Approximate values from a learned model (not first-principles results):

glassy Hf-Y-Zr-Ti-O (cation ratio Hf:Y:Zr:Ti = 30:28:23:19) / ML-r2SCAN with HSE06's shift (remark: a learned potential made the glass; this method failed a lab check) / estimated Tauc-plot optical bandgap: 4.48 eV
rhombohedral Na3NSeO3 (space group R3c), point defect V_N / ML-DD-RSH-CAM (remark: further charges may be stable) / ε(-1/0) − E_v: 5.09 eV
rhombohedral NaAc3CdO6 (space group R3m) / ML-DFT (r2SCAN) / bulk modulus: 92 GPa
CoP (space group Pnma), (110) surface / ML-DFT (r2SCAN) / WF: 5.24 eV
Hf2As2C3 (space group R-3m), (10-17) surface / ML-RPBE / N adsorption energy (RPBE): -0.02 eV
monolayer phosphorene on Cu(100) / ML-r2SCAN+rVV10 / unrelaxed work of separation W_sep: 1.61 J/m^2
Ca3Zn4In4 (space group Immm), (121) surface / ML-RPBE / N adsorption energy (RPBE): 0.01 eV
CdSe/In0.3125Ga0.6875As0.8125P0.1875, (110) orientation, at the in-plane lattice constant of GaAs0.6875Sb0.3125 / ML-HSE06 + spin-orbit coupling (remark: this method failed a lab check) / CBO (In0.3125Ga0.6875As0.8125P0.1875 relative to CdSe): 0.16 eV
double perovskite Ca2CoTeO6 / ML-r2SCAN+U (remark: without LO-TO splitting) / highest Γ-point phonon frequency: 722 1/cm
orthorhombic Rb5Ti3ON5 (space group Ima2) / ML-DFT (r2SCAN) / m_h: 2.87 m_e
monoclinic BaIn2O4 (space group P2_1/c), point defect H_i, in the growth that favours it most / ML-r2SCAN with HSE06 band edges (remark: further charges may be stable) / defect formation energy at mid-gap: -0.32 eV
glassy S-Ge-Te-As (31 at.% Ge, 28 at.% Te and 3 at.% As, balance S) / ML-r2SCAN with HSE06's shift (remark: a learned potential made the glass; this method failed a lab check) / estimated Tauc-plot optical bandgap: 0.99 eV